Estimates only: a machine-learned model predicted what each named method would give, and no value below is a calculation or measurement. Some random noise has been added.

For the complex binding energy (sum of the two neutral formation energies minus that of the neutral pair) of a defect pair in bulk 2H-WSe2 with Sr occupying one W site next to a single Si atom replacing Se, ML-HSE06 yields 0.95 eV.
For the vanadium interstitial paired with the Na_i defect at nearest-neighbour distance in bixbyite In2O3 (remark: all defects neutral), the ML-HSE06 binding energy is -0.32 eV.
Our ML-HSE06 estimate of the pair binding energy for an extra Pd atom between lattice sites captured by the B vacancy in BAs (F-43m) (remark: all defects neutral) is about 4.41 eV.
The defect-pair binding energy for the nearest-neighbour pair of the As-on-Te substitution and an interstitial Zn atom in CdTe (F-43m) (remark: all defects neutral), according to ML-HSE06, is about 2.0 eV.
With exchange and correlation described by ML-HSE06, the neutral-pair binding energy for the first-neighbour pair formed by a single H interstitial and S on the O sublattice in monoclinic ZrO2 is 0.0 eV.
For a system consisting of substitutional Mo on the Ti site paired with a vacancy left by a missing Ti atom at nearest-neighbour distance in TiO2 (I41/amd), the ML-HSE06 pair binding energy (energy of the isolated neutral defects minus that of the neutral pair) is about 2.8 eV.
The binding energy (neutral pair relative to its separate neutral parts, positive if bound) for substitutional Cu on the Zn site immediately neighbouring the Ru_i defect in wurtzite ZnO, according to ML-HSE06, is 3.2 eV.
Next is the nearest-neighbour configuration of Na on the Sc sublattice and P substituting for O in bixbyite Sc2O3, where ML-HSE06 puts the binding energy (separated minus paired, all defects neutral) at 1.9 eV.
ML-HSE06 complex binding energy (sum of the two neutral formation energies minus that of the neutral pair) for interstitial vanadium with substitutional Cl on the N site as its nearest neighbour in bulk hexagonal BN: 2.52 eV.
Result for the nearest-neighbour configuration of La at a site normally held by Ga and Cl occupying one P site in zinc-blende GaP, ML-HSE06 level, pair binding energy (neutral charge states, negative if unbound): 0.9 eV.
Method: ML-HSE06; property: pair binding energy (neutral charge states, negative if unbound); structure: a pair of adjacent defects in HfO2 (P21/c) comprising one As atom in place of a host O atom and the Li-on-Hf substitution; value: 4.58 eV.
When the Ta interstitial and one vanadium atom in place of a host Si atom side by side in SiC (P63mc) is treated with ML-HSE06, the pair dissociation energy (energy needed to split the neutral pair into isolated neutral defects) is 2.2 eV.
The defect-pair binding energy for zinc-blende BAs containing a vacancy left by a missing As atom and a single Re atom replacing B as nearest neighbours (remark: all defects neutral), according to ML-HSE06, is about 3.3 eV.
In ML-HSE06, the binding energy (separated minus paired, all defects neutral) associated with the Sn-on-Mo substitution next to an added Ag atom on top of the layer in monolayer MoS2 is about 1.5 eV.
The ML-HSE06 prediction for the binding energy (neutral pair relative to its separate neutral parts, positive if bound) of a complex of one N atom in place of a host O atom and one Ti atom in place of a host Be atom at nearest-neighbour separation in BeO is 6.9 eV.
The ML-HSE06 functional places the binding energy (neutral pair relative to its separate neutral parts, positive if bound) for a single Zr atom replacing B directly beside Zn at an interstitial site in zinc-blende BAs at 2.6 eV.
If ML-HSE06 is used for the nearest-neighbour configuration of the Zn interstitial and an interstitial vanadium atom in zinc-blende ZnS, the resulting defect binding energy (pair and separate parts all uncharged, positive means bound) is 1.33 eV.
Entry for a complex of the O vacancy and Mo on the Ti sublattice at nearest-neighbour separation in rutile TiO2: ML-HSE06 pair binding strength (energy by which the neutral pair lies below its separate neutral constituents) = 1.4 eV.
